Estimates, from a fitted model

# ML-estimated bulk modulus [GPa]; ML-estimated Debye characteristic temperature [K]
tetragonal Si2P0.75W0.25 (I4/mmm), 136 614
Ta4Se9Br8, 24.5 157
K7Sb2As22, 17.0 180
Na2CoN4O12, 27.1 307
Cu2SiO4, 96 479
Na3InBr6, 15.5 152
GePS (P4/nmm), 22.4 254
Cu0.92Zn2.07S3.96O0.04, 75 303
Zr2SiSn, 121 374
LaAs12Ir4, 144 326
K2Sm3Cl11, 25.9 204
Cs2Y2Nb6PdSe28, 25.5 182
Sr0.02Eu0.98Pd3B0.32, 129 226
K2LiLaO3, 54 353
Bi2TeF, 48.7 144
MgF1.7Cl0.3, 84 549
Cs2MnV2O6I2, 24.6 191
Na2InPd2, 52 216
CsInSi2O6, 77 421
K3Pr3Bi4, 30.3 156
Sr3CrO6, 66 337
Ti3Si0.88Ge0.12C2, 183 775
Si2Os, 222 492
Ru0.25Co0.75S1.9, 115 441
SiHoTe3, 28.0 168
Ge2RuCl8I3, 10.7 131
HfZrPd, 131 251
Zr2Nb2N3, 238 529
BIr2, 332 330
BeGa, 95 485
YBS3, 65 352
KP3Rh2, 64 304